Surrogate-model predictions

3C-carborundum, carbon-vacancy-assisted migration of carbon-site fluorine, singly negative | ML-DFT-r2SCAN | migration barrier: 4.03 eV
zinc-blende ZnSe, manganese interstitial migration, singly positive | ML-predicted DFT-r2SCAN | migration barrier: 0.5 eV